Estimated by a model fitted to DFT

{"formula": "film of ScSb(100) [Fm3̄m] on NbAu₂(101̄1) [P6/mmm]", "xc": "estimated r2SCAN+rVV10", "separation work [J/m^2]": 2.1}
{"formula": "film of HfSi(210) [Pnma] on MgTi₂O₅(110) [Cmcm]", "xc": "estimated r2SCAN+rVV10", "remark": "this method failed a lab check: work of separation", "separation work [J/m^2]": 1.3}
{"formula": "film of NdMg₂(110) [Fd3̄m] on ScGe(001) [Cmcm]", "xc": "estimated r2SCAN+rVV10", "separation work [J/m^2]": 1.9}
{"formula": "film of BeO₂H₂(001) [P2₁2₁2₁] on PtO₂(110) [Pnnm]", "xc": "estimated r2SCAN+rVV10", "separation work [J/m^2]": 1.4}
{"formula": "P63/mmc Tm(0001) on Pm-3m TiIr3(111)", "xc": "estimated r2SCAN+rVV10", "separation work [J/m^2]": 4.4}
{"formula": "film of Pd₄Se(110) [P4̄2₁c] on Y₃GaO₆(110) [Cmc2₁]", "xc": "estimated r2SCAN+rVV10", "remark": "this method failed a lab check: work of separation", "separation work [J/m^2]": 1.7}
{"formula": "film of TiSi₂(111) [Fddd] on Nb₃Si₂(100) [P4/mbm]", "xc": "estimated r2SCAN+rVV10", "separation work [J/m^2]": 3.6}
{"formula": "film of Pt₂Si(112) [I4/mmm] on Co₂FeAl(110) [Fm3̄m]", "xc": "estimated r2SCAN+rVV10", "separation work [J/m^2]": 4.3}
{"formula": "Pm-3m KHgF3(110) on F-43m Li2AgSb(110)", "xc": "estimated r2SCAN+rVV10", "separation work [J/m^2]": 2.2}
{"formula": "Ta(110)/Sr-terminated SrHfO₃(010) (orthorhombic perovskite structure) interface", "xc": "estimated r2SCAN+rVV10", "remark": "this method failed a lab check: a work of adhesion's change between two substrates", "ideal work of separation (W_sep) [J/m^2]": 1.5}
{"formula": "P21/m TaSe3(001) on Fm-3m Co2MnSi(110)", "xc": "estimated r2SCAN+rVV10", "separation work [J/m^2]": 1.4}
{"formula": "film of V(100) [Im3̄m] on PbCl₂(100) [Pnma]", "xc": "estimated r2SCAN+rVV10", "remark": "this method failed a lab check: work of separation", "separation work [J/m^2]": 1.5}
{"formula": "Os(0001)/KMgF₃(110) (cubic perovskite structure) interface", "xc": "estimated r2SCAN+rVV10", "remark": "this method failed a lab check: a work of adhesion's change between two substrates", "ideal work of separation (W_sep) [J/m^2]": 0.6}
{"formula": "film of Nb₃Au(100) [Pm3̄n] on K₃OI(110) [Pm3̄m]", "xc": "estimated r2SCAN+rVV10", "remark": "this method failed a lab check: work of separation", "separation work [J/m^2]": 0.5}
{"formula": "CuAu(101)/ZrN(110) (rock salt structure) interface", "xc": "estimated r2SCAN+rVV10", "remark": "this method has passed no lab check, and failed one on pairs that react", "ideal work of separation (W_sep) [J/m^2]": 2.8}
{"formula": "film of TaN(101̄1) [P6̄2m] on Ir₄Si₅(001) [P2₁/m]", "xc": "estimated r2SCAN+rVV10", "separation work [J/m^2]": 3.1}
{"formula": "Co(0001)/YAlO₃(010) (orthorhombic perovskite structure) interface", "xc": "estimated r2SCAN+rVV10", "remark": "this method failed a lab check: a work of adhesion's change between two substrates", "ideal work of separation (W_sep) [J/m^2]": 2}
{"formula": "film of Au(110) [Fm3̄m] on BaTe(100) [Fm3̄m]", "xc": "estimated r2SCAN+rVV10", "remark": "this method failed a lab check: work of separation", "separation work [J/m^2]": 1.1}
{"formula": "film of Ac(110) [Fm3̄m] on AcH₂(110) [Fm3̄m]", "xc": "estimated r2SCAN+rVV10", "separation work [J/m^2]": 1.7}
{"formula": "film of MgMoN₂(101̄2) [P6₃/mmc] on CdGeAs₂(100) [I4̄2d]", "xc": "estimated r2SCAN+rVV10", "separation work [J/m^2]": 1.1}
{"formula": "film of In(001) [I4/mmm] on GeO₂(100) [P4₂/mnm]", "xc": "estimated r2SCAN+rVV10", "remark": "this method failed a lab check: work of separation", "separation work [J/m^2]": 0.4}
{"formula": "film of Ga(111) [Cmce] on TaP(103) [I4₁md]", "xc": "estimated r2SCAN+rVV10", "separation work [J/m^2]": 1.7}
{"formula": "film of Ti₅Te₄(110) [I4/m] on Th(111) [Fm3̄m]", "xc": "estimated r2SCAN+rVV10", "separation work [J/m^2]": 1.7}
{"formula": "film of CoGa₃(111) [P4₂/mnm] on SnSb₂Te₄(0001) [R3̄m]", "xc": "estimated r2SCAN+rVV10", "remark": "this method failed a lab check: work of separation", "separation work [J/m^2]": 0.8}